Approximate values from a learned model for known or invented materials:

Compound; Symmetry; Case; Theory; Remark; Result
Al(111) on an YTaO4(−111) substrate; -; -; ML-r2SCAN+rVV10; this method failed a lab check; work of adhesion (at most twice the metal's surface energy) 0.81 J/m²
Y4TiCo5; P4/mmm; -; ML-DFT (r2SCAN); -; spin polarisation of current 45 %
Sc2Pd3GaSb4; P-4m2; -; ML-DFT (r2SCAN); -; states at Fermi level with spin-orbit coupling 0.284 per eV per atom
SnSrP2; No. 122; -; ML-DFT (r2SCAN); -; electron mass (along c) 0.33 m_e
Sr2InCu6Ge7Ir3; No. 1; -; ML-DFT (r2SCAN); -; unscreened plasma energy of free electrons 3.34 eV
TaCr3Ag2S8; No. 53; -; ML-r2SCAN+rVV10; -; distance to the next conduction band 0.04 eV
SnAl4SrTeO7; No. 62; -; ML-r2SCAN+rVV10; -; vibrational free energy (100 K) 71.1 meV/atom
Nd2MgCa2Si3O12; No. 2; (100) facet, from the bulk band edges; ML-hybrid DFT (HSE06); 4f levels left out; electron affinity 1.23 eV